Estimates, from a fitted model

Each compound, then its ML-estimated Debye characteristic temperature [kelvin]
Gd2CdCo9B4C: 436
BaSiAs2: 233
Er13Sr2: 163
Pt5TlAs: 216
SrAg2P2: 254
K0.1Na0.9: 151
MgAl: 407
rhombohedral Ba3CuPtO6 (space group #167): 300